# Learned estimates of DFT results for real and hypothetical materials

Si covered by La₂O₃
functional: ML-r2SCAN with hybrid band edges, after melting in r2SCAN
remark: this method failed a lab check
electron barrier: 1.75 eV

Ge covered by Zn₀.₆Ti₀.₄O₁.₄
functional: ML-r2SCAN with hybrid band edges
remark: a learned potential made the glass; this method failed a lab check
electron barrier: 1.62 eV

Ge covered by Al₂Sn₂O₇
functional: ML-r2SCAN with hybrid band edges
remark: a learned potential made the glass; this method failed a lab check
electron barrier: 0.30 eV

GaP covered by Nb₀.₈Zr₀.₂O₂.₄
functional: ML-r2SCAN with hybrid band edges
remark: a learned potential made the glass; this method failed a lab check
electron barrier: 0.20 eV